Estimates, from a fitted model

# ML-estimated band gap [electron volts]; ML-estimated room-temperature thermal conductivity [W/(m K)]; ML-estimated volume per atom [Å³ per atom]; ML-estimated formation enthalpy [eV/atom]
DyYSiSeS$_{4}$ = 2.34 1.11 22 -1.75
KYHgSe3 = 2.41 0.82 28 -1.38
TeMnSbO$_{6}$ = 2.07 5.4 12.2 -1.59
Ce0.84Sm0.16O1.85 = 3.18 6.5 13.7 -3.80
samarium tantalum bismuth oxide SmTa$_{2}$BiO$_{8}$ = 3.46 1.43 13.4 -2.90
Bi2SeO6 = 3.03 1.50 14.0 -1.11
cesium thallium telluride CsTl$_{5}$Te$_{3}$ = 0.64 0.355 36 -0.46
lithium indium thallium selenide LiIn$_{2}$TlSe$_{4}$ = 1.80 0.71 26 -0.75
KZn₁.₉₂Cu₀.₀₈BBr₂O₃ = 5.53 2.07 22 -1.96
Sn$_{0.56}$Ge$_{0.44}$Se = 0.96 0.87 25 -0.39
EuTl2GeS2Se2 = 1.79 0.57 27 -0.93
RbGaSnS4 = 2.90 1.23 28 -0.95
Zn$_{3}$Se$_{2}$S = 2.87 7.3 22 -0.93
KSiAgO3 = 3.64 1.30 15.6 -2.16
potassium mercury bromide KHgBr$_{3}$ = 3.10 0.360 33 -1.17
MnBr$_{1.92}$Cl$_{0.08}$O$_{6}$ (P2$_{1}$) = 2.77 1.97 15.4 -0.43
Sr$_{5}$La$_{6}$Al$_{4}$In$_{6}$O$_{29}$ = 4.32 2.22 13.2 -3.07
Rb2Sn(TeSe3)2 = 1.52 0.494 32 -0.56
potassium lanthanum dysprosium sulfide K$_{3}$La$_{3}$Dy$_{4}$S$_{12}$ = 2.74 1.33 27 -2.24
Al$_{2}$Bi$_{3}$Se$_{7}$F = 0.95 0.62 25 -0.81
EuI$_{3}$O$_{12}$ = 3.02 2.83 15.1 -0.78
Ba2SrAs2 = 1.41 1.29 36 -1.24
MnHgAuO$_{3}$F$_{2}$ = 2.02 1.50 13.6 -1.21
strontium zinc sulfide SrZnS$_{2}$ = 3.31 1.79 23 -1.69